Predictions of a model fitted to DFT for materials that may not exist

Compound	Space group	Case	Theory	Remark	Result
Sr₂TiO(AsO₄)₂	Cc	for T = 300 K	ML-r²SCAN	-	median mean free path of heat carriers 6.9 nm
Ga3AlO6	R-3	N on O's site, in the growth that favours it most	ML-r2SCAN with HSE06 band edges	further charges may be stable	formation energy at the VBM for charge state 0 2.89 eV
Ba2AgGe3	Fmmm	-	ML-r²SCAN	-	imaginary part of the dielectric constant due to interband transitions at 0.5 eV 20.1
Al2Pd9Ge	P4/mmm	-	ML-r²SCAN	-	optical absorption per unit volume of a small spherical particle in water between 400 and 700 nm 12.4 μm²/μm³
C₄H₉CaF₂Al₃O₁₁	P-1	-	ML-r2SCAN+SOC	-	α (VB spin splitting) 0.0000 eV Å
CaZr₂Ta₃	P4/mmm	-	ML-r²SCAN	-	imaginary part of the dielectric constant due to interband transitions at 2 eV 16.3
Sc₂Mn₃Si	C2	-	ML-r²SCAN	-	imaginary part of the dielectric constant due to interband transitions at 1 eV 38.2
TmIrGa	P-62m	-	ML-r²SCAN	-	volume per atom 18.5 A^3/atom
Pd₂Ag₃Au	P-3m1	-	ML-r²SCAN	-	plasma frequency along the direction where it is lowest 5.59 eV
ScNi₂Rh	P6₃/mmc	-	ML-r²SCAN	-	cohesive energy 5.15 eV per atom
PtSe₂S₆	R3	-	ML-r2SCAN+rVV10	-	B/G 1.81
TlFeMo₂O₈	Pnma	-	ML-r2SCAN+U shifted to the HSE06 gap	-	real part of the complex refractive index at 589 nm 2.13
La₃Cu₂Ag₂	Immm	-	ML-r²SCAN	-	second-order elastic constant C13 42 GPa
CeGeTe3	P-31m	-	ML-r2SCAN+rVV10 shifted to the HSE06 gap	-	long-wavelength index of refraction 3.38
LiSrCoF₆	C2/c	-	ML-HSE	-	electronic polarizability 8.4 Å³ per formula unit
Al₆Te₃W₂O₂₄	P2₁/c	-	ML-r²SCAN	-	lattice vibrational free energy at 1000 K -140 meV per atom
IrMg3	I4132	-	ML-r²SCAN	-	largest local moment 0.117 Bohr magnetons
Gd₄Mg₄B₂SeO₁₂	I-43m	-	ML-r²SCAN	-	index of refraction 1.95
CaMg₃CdTe₅	P2₁	-	ML-r²SCAN	-	longitudinal piezoelectric e constant maximised over direction 0.22 C/m2
Ru₂B	I4/mcm	(411) slab	ML-r²SCAN	-	mean tensile surface stress (τ_11 + τ_22)/2 3.56 N/m
Mn4Fe3In2	P-1	-	ML-r²SCAN	-	unscreened Drude ħω_p 2.73 eV
La₂NiAu	I4/mmm	-	ML-r²SCAN	-	Q_LSP (−ε′/ε″) at 633 nm 0.22
Nd₃Cr₂N₆	P2/m	-	ML-r²SCAN	4f moments left out	unsigned degree of spin polarisation at E_F 1.7 %
SrRuIrSn₂	P4/nmm	-	ML-r²SCAN	-	imaginary part of the dielectric constant due to interband transitions at 3 eV 7.77
BaSrP₆Pd₁₀	C2	-	ML-r²SCAN	-	imaginary part of the dielectric constant due to interband transitions at 1 eV 34.8
Np(P2S6)2	I41/a	-	ML-r²SCAN	-	width of the largest phonon bandgap 94 cm-1
FeMg₂Co₃F₁₂	C2/m	-	ML-r2SCAN+U	-	magnetisation μ_0M 0.132 T
Mg₅S₄Se	P3m1	for T = 300 K	ML-r2SCAN+rVV10	-	lattice part of the thermal conductivity along c 8.0 W/(m K)
BaCa₂MnSe₄	P1	for T = 300 K	ML-r²SCAN	-	frequency at 90% cumulative lattice thermal conductivity 104 cm-1
ZnInAlS₃Se	P-1	-	ML-r2SCAN+rVV10 and r2SCAN	-	total infrared intensity 2362 km/mol
AgSn₂RuF₁₂	C2/m	-	ML-r2SCAN shifted to the HSE06 gap	-	theoretical maximum power conversion efficiency of a 0.5 μm thick solar cell from direct absorption 5.9 %
AcPtAl₃	I4mm	-	ML-r²SCAN	-	unscreened Drude ħω_p 4.71 eV